According to ML-r2SCAN+rVV10, a film of SrZn$_{2}$P$_{2}$ (0001) (P-3m1) on CeO$_{2}$ (111) (Fm-3m) (remark: this method failed a lab check) has a work of separation (WoS) of 0.9 J/m2.
According to ML-r2SCAN+rVV10, a film of Ga (001) (Cmce) on Na (100) (Im-3m) (remark: this method failed a lab check) has a work of separation (WoS) of 1.1 J/m2.
At the ML-r2SCAN+rVV10 level, a film of Nb$_{2}$AlC (10-10) (P6$_{3}$/mmc) on GaP (110) (F-43m) (remark: this method failed a lab check) shows a work of separation (WoS) of 1.3 J/m2.
According to ML-r2SCAN+rVV10, Cmc21 Ca3Ti2O7(100) on I4/mmm WSi2(001) (remark: this method failed a lab check) has a work of separation (WoS) of 1.7 J/m2.
At the ML-r2SCAN+rVV10 level, Ge3N4(10-10) on Cu2ZnGeS4(110) (remark: this method failed a lab check) shows a work of separation (WoS) of 1.3 J/m2.
According to ML-r2SCAN+rVV10, a film of ScRh$_{3}$ (111) (Pm-3m) on RbAlF$_{4}$ (001) (P4/mbm) (remark: this method failed a lab check) has a work of separation (WoS) of 0.2 J/m2.
According to ML-r2SCAN+rVV10, a film of Ge$_{2}$As$_{2}$Te$_{5}$ (0001) (P-3m1) on TiC (100) (Fm-3m) (remark: this method failed a lab check) has a work of separation (WoS) of 0.5 J/m2.
At the ML-r2SCAN+rVV10 level, a film of TiSi (210) (Pnma) on AlInN$_{2}$ (100) (Pmc2$_{1}$) [wurtzite (11-20)] (remark: this method failed a lab check) shows a work of separation (WoS) of 2.2 J/m2.
According to ML-r2SCAN+rVV10, a film of SrZrO$_{3}$ (001) (Pnma) on ThS$_{2}$ (011) (Pnma) (remark: this method failed a lab check) has a work of separation (WoS) of 1.4 J/m2.
At the ML-r2SCAN+rVV10 level, a film of Nb$_{3}$Si$_{2}$ (100) (P4/mbm) on FePt (101) (P4/mmm) (remark: this method failed a lab check) shows a work of separation (WoS) of 3.8 J/m2.
At the ML-r2SCAN+rVV10 level, a film of Ta$_{2}$Si (101) (I4/mcm) on Cu$_{2}$ZnSnSe$_{4}$ (100) (I-4) (remark: this method failed a lab check) shows a work of separation (WoS) of 2.5 J/m2.
According to ML-r2SCAN+rVV10, R-3m Bi3Se4(0001) on Pc Ag2ZnSiS4(010) (remark: this method failed a lab check) has a work of separation (WoS) of 0.3 J/m2.
According to ML-r2SCAN+rVV10, a film of TaNi$_{2}$ (110) (I4/mmm) on ScAl$_{3}$N$_{4}$ (010) (Cm) [wurtzite (11-20)] (remark: this method failed a lab check) has a work of separation (WoS) of 2.6 J/m2.
At the ML-r2SCAN+rVV10 level, a film of Mo$_{2}$GaC (0001) (P6$_{3}$/mmc) on SnTe (100) (Fm-3m), lattice match 3 (remark: this method failed a lab check) shows a work of separation (WoS) of 2.7 J/m2.
According to ML-r2SCAN+rVV10, a film of RbCl (100) (Fm-3m) on SnO (001) (P4/nmm) (remark: this method failed a lab check) has a work of separation (WoS) of 0.2 J/m2.
At the ML-r2SCAN+rVV10 level, a film of AlInAs$_{2}$ (112) (P-4m2) [zincblende (110)] on TeO$_{2}$ (101) (P4$_{1}$2$_{1}$2) (remark: this method failed a lab check) shows a work of separation (WoS) of 0.8 J/m2.
According to ML-r2SCAN+rVV10, a film of Sr$_{2}$Nb$_{2}$O$_{7}$ (010) (Cmc2$_{1}$) on BaTiO$_{3}$ (100) (P4mm), lattice match 4 (remark: this method failed a lab check) has a work of separation (WoS) of 1.2 J/m2.
At the ML-r2SCAN+rVV10 level, a film of SrTiO$_{3}$ (110) (Pm-3m) on RbErS$_{2}$ (10-11) (R-3m) (remark: this method failed a lab check) shows a work of separation (WoS) of 0.7 J/m2.
According to ML-r2SCAN+rVV10, a film of PtS$_{2}$ (0001) (P-3m1) on SrSi$_{6}$N$_{8}$ (110) (Imm2) (remark: this method failed a lab check) has a work of separation (WoS) of 0.5 J/m2.
According to ML-r2SCAN+rVV10, a film of KCl (100) (Fm-3m) on BaAgSb (0001) (P6$_{3}$/mmc) (remark: this method failed a lab check) has a work of separation (WoS) of 0.3 J/m2.
According to ML-r2SCAN+rVV10, a film of Cu$_{2}$ZnSiTe$_{4}$ (001) (I-42m) on PbZrO$_{3}$ (001) (Pbam) (remark: this method failed a lab check) has a work of separation (WoS) of 0.9 J/m2.
At the ML-r2SCAN+rVV10 level, P42/mnm SnO2(100) on Fm-3m NdTe(100) (remark: this method failed a lab check) shows a work of separation (WoS) of 2.1 J/m2.
According to ML-r2SCAN+rVV10, a film of RbHoS$_{2}$ (10-14) (R-3m) on BeTe (110) (F-43m) (remark: this method failed a lab check) has a work of separation (WoS) of 0.4 J/m2.
According to ML-r2SCAN+rVV10, a film of SrNbO$_{3}$ (010) (Pnma) on YF$_{3}$ (010) (Pnma) (remark: this method failed a lab check) has a work of separation (WoS) of 1.1 J/m2.